Task: estimate the ML-r2SCAN result for glassy zirconium magnesium oxynitride (Mg/(Zr+Mg) = 0.23, N/(N+O) = 0.34) (remark: a learned potential made the glass).
Answer: total dielectric constant (electronic + ionic) 24.9

Q: What does ML-r2SCAN give for amorphous Zn37Sn35As20Ga8 oxide (remark: a learned potential made the glass)?
A: The total dielectric constant (electronic + ionic) is 13.0.

Task: estimate the ML-r2SCAN result for glassy Al₀.₇₉Zr₀.₁₃Si₀.₀₈O₁.₆ (remark: a learned potential made the glass).
Answer: total dielectric constant (electronic + ionic) 9.8

Q: What does ML-r2SCAN give for glassy Al₀.₃₁K₀.₃Ta₀.₂₉Zr₀.₁O₁.₅₄ (remark: a learned potential made the glass)?
A: The total dielectric constant (electronic + ionic) is 10.8.